Machine-learning estimates, not calculations

| crystal | symmetry | system | method | remark | (0/+) CTL above the VBM [eV] |
|---|---|---|---|---|---|
| GaN | - | Zr_Ga–Cd_Ga center | ML-predicted HSE06 | shallow levels aren't counted | 0.07 |
| diamond cubic Si | Fd-3m | interstitial Cl next to interstitial Cu | estimated HSE06 | shallow levels aren't counted | 0.7 |